# Properties predicted by machine learning for known or invented materials (not simulated directly)

When a-Ta0.9La0.1O2.4/GaN is calculated with ML-r2SCAN with hybrid band edges (remark: a learned potential made the glass; this method failed a lab check), the ΔE_c (insulator minus the semiconductor) is 1.35 eV.
When a-Sc0.9Be0.1O1.45/ML MoTe2 is calculated with ML-r2SCAN with hybrid band edges (remark: a learned potential made the glass; this method failed a lab check), the ΔE_c (insulator minus the semiconductor) is 2.36 eV.